Estimated by a model fitted to DFT

{"formula": "zinc-blende SiC", "case": "Cl on C's site next to N on C's site", "xc": "ML-estimated HSE06", "defect-pair binding energy for Cl_C(+1) + N_C(+1) → Cl_C–N_C(+2) [eV]": -0.22}
{"formula": "monoclinic HfO2", "case": "nearest-neighbor pair of substitutional W on the Hf sublattice and Ti replacing a Hf atom", "xc": "surrogate HSE06", "remark": "shallow levels aren't counted", "ε(+2/+1) above the valence band maximum [eV]": 2.9}